Predictions of a model fitted to DFT for possibly hypothetical materials

[ML-r²SCAN with HSE06's shift] a-Zr22.2Al16.1O48.1N13.6 (remark: a learned potential made the glass; this method failed a lab check): predicted Tauc gap = 3.85 eV
[ML-r²SCAN with HSE06's shift] a-Ca39.2Y6.2Al2.4O52.2 (remark: a learned potential made the glass; this method failed a lab check): predicted Tauc gap = 4.53 eV
[ML-r²SCAN with HSE06's shift] amorphous silicon-tellurium-selenium (42 at.% Si, 36 at.% Te and 22 at.% Se) (remark: a learned potential made the glass; this method failed a lab check): predicted Tauc gap = 1.53 eV
[ML-r²SCAN with HSE06's shift] a-Si0.31Te0.27Bi0.25La0.17Ox (remark: a learned potential made the glass; this method failed a lab check): predicted Tauc gap = 3.94 eV
[ML-r²SCAN with HSE06's shift] a-Nb20.09Hf5.7Si3.3Ti0.9O70.01 (remark: a learned potential made the glass; this method failed a lab check): predicted Tauc gap = 4.27 eV
[ML-r²SCAN with HSE06's shift] a-Bi26.8Ba16.5O56.7 (remark: a learned potential made the glass; this method failed a lab check): predicted Tauc gap = 3.05 eV
[ML-r²SCAN with HSE06's shift] a-Sc20.6Hf7.5P6Si3.4O52.6N10 (remark: a learned potential made the glass; this method failed a lab check): predicted Tauc gap = 4.52 eV
[ML-r²SCAN with HSE06's shift] a-Ta27.2Al7.2O39.4N26.2 (remark: a learned potential made the glass; this method failed a lab check): predicted Tauc gap = 3.40 eV
[ML-r²SCAN with HSE06's shift] amorphous tin-tellurium-selenium (3 at.% Sn, 63 at.% Te and 34 at.% Se) (remark: a learned potential made the glass; this method failed a lab check): predicted Tauc gap = 0.58 eV
[ML-r²SCAN with HSE06's shift] amorphous Li9S59Te32 (remark: a learned potential made the glass; this method failed a lab check): predicted Tauc gap = 1.01 eV
[ML-r²SCAN with HSE06's shift] amorphous Hf83K9Zr5Al3 oxide (remark: a learned potential made the glass; this method failed a lab check): predicted Tauc gap = 5.46 eV
[ML-r²SCAN with HSE06's shift] amorphous magnesium-arsenic-phosphorus-tellurium (18 at.% Mg, 25 at.% As, 12 at.% P and 45 at.% Te) (remark: a learned potential made the glass; this method failed a lab check): predicted Tauc gap = 1.03 eV
[ML-r²SCAN with HSE06's shift] amorphous germanium-antimony-tellurium-selenium (18 at.% Ge, 28 at.% Sb, 27 at.% Te and 27 at.% Se) (remark: a learned potential made the glass; this method failed a lab check): predicted Tauc gap = 0.74 eV
[ML-r²SCAN with HSE06's shift] amorphous zirconium-silicon-selenium (19 at.% Zr, 22 at.% Si and 59 at.% Se) (remark: a learned potential made the glass; this method failed a lab check): predicted Tauc gap = 1.97 eV
[ML-r²SCAN with HSE06's shift] amorphous Hf81Ta12Zr7 oxide (remark: a learned potential made the glass; this method failed a lab check): predicted Tauc gap = 5.07 eV
[ML-r²SCAN with HSE06's shift] a-La38.7Ti4.8O34.5N22.1 (remark: a learned potential made the glass; this method failed a lab check): predicted Tauc gap = 2.90 eV
[ML-r²SCAN with HSE06's shift] amorphous Zr54Hf17Si16Al13 oxynitride with 28% N (remark: a learned potential made the glass; this method failed a lab check): predicted Tauc gap = 3.73 eV
[ML-r²SCAN with HSE06's shift] amorphous Cu51P49 oxide (remark: a learned potential made the glass; this method failed a lab check): predicted Tauc gap = 4.26 eV
[ML-r²SCAN with HSE06's shift] a-Y29Al11.8O55N4.1 (remark: a learned potential made the glass; this method failed a lab check): predicted Tauc gap = 4.41 eV
[ML-r²SCAN with HSE06's shift] a-Ta20.9Ca8Zr3.5W2.4O47N18.3 (remark: a learned potential made the glass; this method failed a lab check): predicted Tauc gap = 3.57 eV
[ML-r²SCAN with HSE06's shift] amorphous Hf72Ta17Nb11 oxide (remark: a learned potential made the glass; this method failed a lab check): predicted Tauc gap = 4.52 eV
[ML-r²SCAN with HSE06's shift] a-Si19.5Ca14.5Zr4.2O61.8 (remark: a learned potential made the glass; this method failed a lab check): predicted Tauc gap = 5.86 eV
[ML-r²SCAN with HSE06's shift] a-Si25.6B7.6Li2.9O64 (remark: a learned potential made the glass; this method failed a lab check): predicted Tauc gap = 7.85 eV
[ML-r²SCAN with HSE06's shift] amorphous arsenic-antimony-tellurium-selenium (3 at.% As, 56 at.% Sb, 23 at.% Te and 18 at.% Se) (remark: a learned potential made the glass; this method failed a lab check): predicted Tauc gap = 0.45 eV